Estimates, from a fitted model

# ML-estimated volume per atom [Å³/atom]; ML-estimated room-temperature thermal conductivity [W m⁻¹ K⁻¹]; ML-estimated tensile modulus [GPa]; ML-estimated characteristic Debye temperature [kelvin]
LiEr2Cu3Se5 [Cmcm, orthorhombic]: 21, 1.2, 72, 240
H5AuHf3OCl [P21]: 11.4, 18, 110, 280
SrH2CSO3F: 12.0, 1.1, 46.9, 330
TlPH2F10: 12.9, 0.9, 17.7, 180
Cd5Fe3ClO9: 13.3, 3.6, 104, 340
Nd4Se2O3: 20, 5.2, 121, 310
AgTi2Fe5O12: 11.1, 3.7, 173, 520
Eu2C(OCl)2: 19.8, 1.8, 51, 230
Cu21Re25: 13.5, 47, 280, 360
Gd2GeF2: 19.3, 2.3, 101, 300
Ag2CdGeTe4: 31, 0.8, 39.1, 160
Eu2Cr3H2Se2O17: 13.1, 2.5, 69, 330
LaKTiP2H4O7: 12.8, 1.5, 60, 370
Y3Mg4In2Co18Pb18: 19.5, 9, 96, 230
K6Br4O: 33, 1.0, 23.5, 190
La2Ir3As4: 19.5, 5.2, 141, 250